Surrogate-model predictions

ML-predicted r2SCAN+rVV10 run on Na3OCl(100) [Pm-3m] covered by Ti8C5(01-12) [R-3m] (remark: this method failed a lab check: work of separation) finished: work of separation = 2.05 J/m²
ML-predicted r2SCAN+rVV10 run on Pm-3m ThRh3(111) on Pmmn TaNi3(001) finished: work of separation = 4.12 J/m²